a (110)-oriented ZnP$_2$N$_4$ surface [I$\bar{4}$, no. 82] (from the bulk band edges) was studied in ML-r2SCAN+rVV10, where its valence band maximum below the vacuum level equals 7.5 eV.
a (10$\bar{1}$7)-oriented aluminum orthoborate surface [R$\bar{3}$c, no. 167] (from the bulk band edges) was studied in ML-DFT-HSE06, where its valence band maximum below the vacuum level equals 9.3 eV.
The (001) surface of Sr6ScAl4BiO15 [C2] (from the bulk band edges) was studied in ML-DFT-r2SCAN, where its valence band maximum below the vacuum level equals 4.8 eV.
Within ML-DFT-HSE06, a (001)-oriented SrCaSi surface [P4/nmm, no. 129] (from the bulk band edges) is found to have a valence band maximum below the vacuum level of 2.5 eV.
a (100)-oriented Zn$_5$Co$_2$O$_8$ surface [Cm, no. 8] (from the bulk band edges) was studied in ML-r2SCAN+U, where its valence band maximum below the vacuum level equals 5.7 eV.
Within ML-DFT-HSE06, the (122) surface of Ba4Ta2O9 [Aea2] (from the bulk band edges) is found to have a valence band maximum below the vacuum level of 5.0 eV.
Within ML-DFT-r2SCAN, a (100)-oriented YGaGeO$_5$ surface [Pbam, no. 55] (from the bulk band edges) is found to have a valence band maximum below the vacuum level of 6.9 eV.
Within ML-DFT-r2SCAN, a (001)-oriented Li$_7$TaO$_6$ surface [P$\bar{1}$, no. 2] (from the bulk band edges) is found to have a valence band maximum below the vacuum level of 4.7 eV.
Within ML-DFT-HSE06, a (110)-oriented LaAs$_3$O$_9$ surface [C222$_1$, no. 20] (from the bulk band edges) is found to have a valence band maximum below the vacuum level of 8.3 eV.
Within ML-DFT-HSE06, a (101)-oriented SrCe$_2$PtO$_5$ surface [P4/mbm, no. 127] (from the bulk band edges) is found to have a valence band maximum below the vacuum level of 4.3 eV.
The (100) surface of Mn2Pa2O7 [Cmc21] (from the bulk band edges) was studied in ML-DFT-HSE06, where its valence band maximum below the vacuum level equals 5.3 eV.
a ($\bar{1}$11)-oriented GdIn$_6$Ga$_2$Fe$_3$O$_{18}$ surface [P$\bar{1}$, no. 2] (from the bulk band edges) was studied in ML-r2SCAN+U, where its valence band maximum below the vacuum level equals 6.6 eV.
a (100)-oriented TlZnVO$_4$ surface [P2$_1$, no. 4] (from the bulk band edges) was studied in ML-DFT-r2SCAN, where its valence band maximum below the vacuum level equals 6.8 eV.
Within ML-DFT-HSE06, a (001)-oriented magnesium hydroxychloride surface [Pnma, no. 62] (from the bulk band edges) is found to have a valence band maximum below the vacuum level of 8.2 eV.
a (013)-oriented Na$_2$PdO$_2$ surface [Immm, no. 71] (from the bulk band edges) was studied in ML-DFT-r2SCAN, where its valence band maximum below the vacuum level equals 3.7 eV.
Within ML-DFT-r2SCAN, a (11$\bar{2}$0)-oriented Y$_3$CuSnS$_7$ surface [P6$_3$, no. 173] (from the bulk band edges) is found to have a valence band maximum below the vacuum level of 4.8 eV.
Within ML-DFT-r2SCAN, the (10-10) surface of SrAlSbO [P63mc] (from the bulk band edges) is found to have a valence band maximum below the vacuum level of 4.2 eV.
Within ML-DFT-HSE06, a (10$\bar{1}$)-oriented Ca$_3$Al$_2$Sb$_4$ surface [C2/c, no. 15] (from the bulk band edges) is found to have a valence band maximum below the vacuum level of 3.9 eV.
Within ML-DFT-r2SCAN, a (010)-oriented BaCa$_3$Si$_2$O$_8$ surface [Pc, no. 7] (from the bulk band edges) is found to have a valence band maximum below the vacuum level of 6.0 eV.
Within ML-DFT-HSE06, a (112)-oriented Ba$_6$Al$_2$Se$_9$ surface [I4/m, no. 87] (from the bulk band edges) is found to have a valence band maximum below the vacuum level of 4.5 eV.
Within ML-DFT-r2SCAN, a (012)-oriented lithium iron silicate surface [Pnma, no. 62] (from the bulk band edges) is found to have a valence band maximum below the vacuum level of 4.0 eV.
Within ML-DFT-r2SCAN, the (10-10) surface of Na3P [P63/mmc] (from the bulk band edges) is found to have a valence band maximum below the vacuum level of 2.7 eV.
Within ML-r2SCAN+rVV10, a (211)-oriented Sr$_4$BiPO surface [I4mm, no. 107] (from the bulk band edges) is found to have a valence band maximum below the vacuum level of 2.8 eV.
Within ML-DFT-HSE06, the (110) surface of MgAlCrO4 [Imma] (from the bulk band edges) is found to have a valence band maximum below the vacuum level of 6.3 eV.
Within ML-DFT-r2SCAN, a (103)-oriented Sr$_3$Sc$_2$O$_6$ surface [I4/mmm, no. 139] (from the bulk band edges) is found to have a valence band maximum below the vacuum level of 3.5 eV.
Within ML-r2SCAN+rVV10, a (001)-oriented K$_2$PtS$_2$ surface [Immm, no. 71] (from the bulk band edges) is found to have a valence band maximum below the vacuum level of 2.2 eV.
a (010)-oriented MgAlBO$_4$ surface [P1, no. 1] (from the bulk band edges) was studied in ML-DFT-r2SCAN, where its valence band maximum below the vacuum level equals 7.1 eV.
Within ML-DFT-r2SCAN, the (010) surface of LiMn6O12 [Cc] (from the bulk band edges) is found to have a valence band maximum below the vacuum level of 6.5 eV.
Within ML-DFT-HSE06, the (001) surface of MgGa2SiSb4 [I-42m] (from the bulk band edges) is found to have a valence band maximum below the vacuum level of 4.8 eV.
Within ML-r2SCAN+rVV10, the (11-2) surface of Cs18Br19 [P2/m] (from the bulk band edges) is found to have a valence band maximum below the vacuum level of 4.9 eV.
Within ML-DFT-HSE06, the (122) surface of C6H4CuN5 [P-1] (from the bulk band edges) is found to have a valence band maximum below the vacuum level of 6.1 eV.
The (100) surface of K2HgSnTe4 [I-4] (from the bulk band edges) was studied in ML-DFT-r2SCAN, where its valence band maximum below the vacuum level equals 5.4 eV.